Surrogate-model predictions

ML-estimated HSE06 predicts that the La_Hf-V_Hf complex in m-HfO2 (remark: shallow levels aren't counted) has an energy of the 0/-1 transition above the valence band top of 1.12 eV.

ML-predicted r2SCAN predicts that interstitial N diffusion in Al2O3 (C2/m) (θ-phase, charge +3) has an activation energy for migration of 1.28 eV.

ML-estimated HSE06 predicts that magnesium substituting for silicon paired with sulfur substituting for silicon in 4H-SiC has a binding energy of the pair in charge state +1 of 1.38 eV.